Estimated by a model fitted to DFT

## α-quartz SiO2, interstitial N atom and the O interstitial side by side
estimated HSE06 results
remark: shallow levels aren't counted
ε(+1/0) referenced to the valence band edge: 2.28 eV

## monoclinic ZrO2, defect pair of oxygen-site sulfur and a vanadium interstitial defect
surrogate HSE06 results
remark: shallow levels aren't counted
transition level above valence band (+5/+3): 1.47 eV